Estimates, from a fitted model

# ML-estimated total thermal conductivity [W/(cm K)]; ML-estimated enthalpy of formation [eV/atom]; ML-estimated Young's modulus [GPa]; ML-estimated highest optical mode frequency [cm-1]; ML-estimated shear modulus [GPa]
Na₀.₉₇K₀.₀₃Br is 0.021 -1.88 27.9 150 11.4
SiH6C2O (P-1) is 0.035 -0.51 14.6 3100 5.9
VSbPt is 0.045 -0.45 116 230 43.1
Te₁.₃₃PdSe₀.₆₇ is 0.16 -0.31 60 200 21.9
CdZrAs (No. 216) is 0.10 -0.74 125 250 48.4
In₃Y₅O₁₂ is 0.077 -3.18 170 640 63
ZrMgKSrN₃ is 0.026 -1.10 134 670 53
KSmMo₂O₈ is 0.027 -2.54 67 920 25.8
Cd2Ti16Sn3Sb8 is 0.041 -0.58 147 330 57
KY₀.₇Bi₀.₃O₂ (No. 15) is 0.014 -2.53 95 570 36.6
P₂PdS₆ is 0.08 -0.31 27.8 590 10.9
Cu₂Li₂O₃ is 0.047 -1.42 107 690 40.3
CaKF₃ is 0.044 -3.74 70 380 28.1
CoTiGe is 0.043 -0.63 217 340 81
LiCaF₃ is 0.038 -3.82 106 430 44.1
VNaTeO₆ is 0.035 -1.82 91 890 36.2
MoErClO₄ is 0.030 -2.66 71 890 27.1
BiZnK is 0.021 -0.36 36.7 170 14.9
Sc₇La₈S₂₂ is 0.017 -2.37 93 370 37.3
Nd2O2.8Se0.2 is 0.031 -3.73 144 520 55
Cd0.75Mg0.25Te (F-43m) is 0.024 -0.63 36.4 250 13.5
Zn8Sn3Si is 0.23 0.00 80 240 31.3
NaCSO₃F₃ is 0.013 -1.71 14.0 1500 5.9
Nd₂BaO₄ is 0.017 -3.50 131 550 51